Properties predicted by machine learning for known or invented materials:

amorphous SiO2/HfO2 with an oxide layer of 50% Be and 50% In, at 3.6×10¹⁴ cations/cm²
functional: ML-r2SCAN meta-GGA
remark: a learned potential made the glass; this method failed a lab check; the HfO2 is largely crystalline
ΔV_T: -0.038 V

amorphous SiO2/HfO2 stack with an oxide layer whose cations are 50% magnesium and 50% molybdenum
functional: ML-r2SCAN meta-GGA
remark: a learned potential made the glass; this method failed a lab check; the HfO2 is largely crystalline
ΔV_T: -0.234 V

amorphous SiO2/HfO2 stack with an oxide layer whose cations are 75% lutetium and 25% magnesium
functional: ML-r2SCAN meta-GGA
remark: a learned potential made the glass; this method failed a lab check; the HfO2 is largely crystalline
ΔV_T: -0.264 V

amorphous SiO2/HfO2 with an oxide layer of 75% Ag and 25% Nb
functional: ML-r2SCAN meta-GGA
remark: a learned potential made the glass; this method failed a lab check; the HfO2 is largely crystalline
ΔV_T: -0.860 V

amorphous SiO2/HfO2 stack with an oxide layer whose cations are 75% zirconium and 25% scandium
functional: ML-r2SCAN meta-GGA
remark: a learned potential made the glass; this method failed a lab check; the HfO2 is largely crystalline
ΔV_T: -0.087 V

amorphous SiO2/HfO2 stack with an oxide layer whose cations are 75% thorium and 25% lanthanum
functional: ML-r2SCAN meta-GGA
remark: a learned potential made the glass; this method failed a lab check; the HfO2 is largely crystalline
ΔV_T: -0.457 V

amorphous SiO2/HfO2 with an oxide layer of 75% Sc and 25% Li
functional: ML-r2SCAN meta-GGA
remark: a learned potential made the glass; this method failed a lab check; the HfO2 is largely crystalline
ΔV_T: -0.406 V

amorphous SiO2/HfO2 stack with an oxide layer whose cations are 75% tin and 25% phosphorus
functional: ML-r2SCAN meta-GGA
remark: a learned potential made the glass; this method failed a lab check; the HfO2 is largely crystalline
ΔV_T: -0.159 V

amorphous SiO2/HfO2 with an oxide layer of 75% Yb and 25% Nb
functional: ML-r2SCAN meta-GGA
remark: a learned potential made the glass; this method failed a lab check; the HfO2 is largely crystalline
ΔV_T: -0.135 V

amorphous SiO2/HfO2 stack with an oxide layer whose cations are 50% lithium and 50% uranium
functional: ML-r2SCAN meta-GGA
remark: a learned potential made the glass; this method failed a lab check; the HfO2 is largely crystalline
ΔV_T: -0.594 V

amorphous SiO2/HfO2 stack with an oxide layer whose cations are 50% cerium and 50% tungsten
functional: ML-r2SCAN meta-GGA
remark: a learned potential made the glass; this method failed a lab check; the HfO2 is largely crystalline
ΔV_T: -0.474 V

amorphous SiO2–HfO2 dielectric stack incorporating an interlayer of strontium oxide
functional: ML-r2SCAN meta-GGA
remark: a learned potential made the glass; this method failed a lab check; the HfO2 is largely crystalline
ΔV_T: -1.148 V

amorphous SiO2/HfO2 stack with an oxide layer whose cations are 75% lutetium and 25% tungsten
functional: ML-r2SCAN meta-GGA
remark: a learned potential made the glass; this method failed a lab check; the HfO2 is largely crystalline
ΔV_T: -0.121 V

amorphous SiO2/HfO2 stack with an oxide layer whose cations are 75% magnesium and 25% zirconium
functional: ML-r2SCAN meta-GGA
remark: a learned potential made the glass; this method failed a lab check; the HfO2 is largely crystalline
ΔV_T: -0.279 V

amorphous SiO2/HfO2 stack with an oxide layer whose cations are 75% gallium and 25% rubidium
functional: ML-r2SCAN meta-GGA
remark: a learned potential made the glass; this method failed a lab check; the HfO2 is largely crystalline
ΔV_T: -0.564 V

amorphous SiO2/HfO2 with an oxide layer of 75% Mo and 25% Zr
functional: ML-r2SCAN meta-GGA
remark: a learned potential made the glass; this method failed a lab check; the HfO2 is largely crystalline
ΔV_T: -0.212 V